Rough figures, taken from calculations and perturbed at random.

For a complex of nitrogen substituting for oxygen and titanium substituting for magnesium in MgO (Fm-3m, #225), we find the approximate HSE06 binding energy ((N_O–Ti_Mg)^{+1} from N_O^{-1} + Ti_Mg^{+2}, positive means attraction) to be about 2.52 eV.
With approximate r2SCAN, the energy change on moving the impurity from bulk silicon to the interface for Sb in place of Ge or Si at the interface of Ge on Si(110) (1.59×10¹⁴ per cm²) is 0.0 eV.
Entry for a vertical HgI2/ZrS3 heterostructure of monolayers (remark: this method failed a lab check: barrier for holes): approximate r²SCAN+rVV10 with HSE06 band edges valence band discontinuity ΔE_v (positive if higher in ZrS3) = -0.8 eV.
Here the ε(-1/0) − E_v for a single vacancy in C (Fd-3m, #227) is given by approximate HSE06 as about 2.04 eV.
Going by approximate HSE06, the energy change on moving the impurity from bulk germanium to the interface for F as an interstitial at the interface of GaAs on Ge(001) (1.55×10¹⁴ per cm²) should be about -0.5 eV.
For Ge migration by the vacancy mechanism in Ti (P63/mmc, hcp, on Ti's site, paired with a vacancy of Ti), the formation energy of a vacancy expected from approximate r2SCAN is 1.86 eV.
Based on approximate HSE06, the E_c − ε(0/+1) for a complex of titanium substituting for silicon and the nitrogen interstitial in 4H-SiC (remark: Ti_Si–N_i can rearrange into a lower defect) is estimated at 2.6 eV.
Approximate r2SCAN predicts the E_mig within the (0 0 1) plane for Sn migration by the interstitial mechanism in La2O3 (P-3m1, hexagonal, charge +4) to be about 1.85 eV.
With the approximate r2SCAN functional, the ε(-2/-1) − E_v for a complex of rhenium substituting for tungsten and a vacancy on the tungsten sublattice in 2H-WSe2 (P6_3/mmc, #194) works out to about 0.59 eV.
Using approximate r2SCAN, we find that the E_seg,min for Mo with Sn in solid solution (900 K) is -1.14 eV.
Checked the approximate r2SCAN free energy of solute segregation to grain boundaries for Co with O in solid solution (750 K) and got about -0.88 eV.
